Machine-learning estimates, not calculations

Formula; Functional; Remark; Work of separation [J/m²]
barium(110)/barium tungstate (101); ML-predicted r²SCAN+rVV10; this method failed a lab check: a work of adhesion's change between two substrates; 0.67
LaMg2(100) (Fd-3m)/copper(100) (Fm-3m) interface; ML-predicted r²SCAN+rVV10; -; 2.33
Ce(001) on LiTaO3(11−20) (lithium niobate structure); ML-predicted r²SCAN+rVV10; this method failed a lab check: a work of adhesion's change between two substrates; 1.98
tantalum diantimonide (10-1) (C2/m)/hafnium oxide (001) (P42/nmc) interface; ML-predicted r²SCAN+rVV10; this method failed a lab check: work of separation; 0.4
HgIn(01-12) (R-3m)/molybdenum ditelluride (0001) (P63/mmc) interface; ML-predicted r²SCAN+rVV10; this method failed a lab check: work of separation; 0.5
V3Ge(100) (Pm-3n)/neodymium oxysulfide (0001) (P-3m1) interface; ML-predicted r²SCAN+rVV10; this method failed a lab check: work of separation; 1.71
Pbcn Mo2C(111) on Fm-3m KI(100); ML-predicted r²SCAN+rVV10; this method failed a lab check: work of separation; 0.75
ThGe(100) (Fm-3m)/SrZn2As2(0001) (P-3m1) interface; ML-predicted r²SCAN+rVV10; this method failed a lab check: work of separation; 1.23
Nb6C5(110) (C2/m)/indium phosphide (110) (F-43m) interface; ML-predicted r²SCAN+rVV10; this method failed a lab check: work of separation; 1.96
dinickel boride (211) (I4/mcm)/NdZn(100) (Pm-3m) interface; ML-predicted r²SCAN+rVV10; -; 3.47
P63/mmc Cr2AlC(10-10) on P63/mmc Ti(10-10); ML-predicted r²SCAN+rVV10; -; 3.67
rhenium(0001)/Sr-terminated strontium hafnate (010); ML-predicted r²SCAN+rVV10; this method failed a lab check: a work of adhesion's change between two substrates; 0.98
titanium diantimonide (101) (I4/mcm)/osmium(10-10) (P63/mmc) interface; ML-predicted r²SCAN+rVV10; -; 3.5
palladium monosilicide (011) (Pnma)/magnesium sulfide (100) (Fm-3m) interface; ML-predicted r²SCAN+rVV10; this method failed a lab check: work of separation; 0.65
SrGa4(103) (I4/mmm)/beryllium oxide (10-10) (P63mc) interface; ML-predicted r²SCAN+rVV10; this method failed a lab check: work of separation; 0.65
Nb2Se(001) (C2/m)/palladium monotelluride (10-10) (P63/mmc) interface; ML-predicted r²SCAN+rVV10; -; 0.88
palladium diarsenide (111) (Pa-3)/RbYS2(0001) (R-3m) interface; ML-predicted r²SCAN+rVV10; this method failed a lab check: work of separation; 0.33
calcium zirconate (100) (Pnma)/yttrium scandate (001) (Pnma) interface; ML-predicted r²SCAN+rVV10; -; 3.16
I4/mmm Ca4Bi2O(001) on Cmc21 Ag2GeS3(100); ML-predicted r²SCAN+rVV10; -; 0.95
P-6m2 NbN(10-11) on P2/c YTaO4(001); ML-predicted r²SCAN+rVV10; this method failed a lab check: work of separation; 2.31
SrPd2(100) (Fd-3m)/Ti2GaN(0001) (P63/mmc) interface; ML-predicted r²SCAN+rVV10; -; 3.36
iridium oxide (100) (P42/mnm)/YCu5(10-10) (P6/mmm) interface; ML-predicted r²SCAN+rVV10; -; 4.34
Zr5Al3C(10-10) (P63/mcm)/PrPt2(100) (Fd-3m) interface; ML-predicted r²SCAN+rVV10; -; 3.37
Ir2Si(001) (Pnma)/thorium monotelluride (110) (Pm-3m) interface; ML-predicted r²SCAN+rVV10; -; 3.64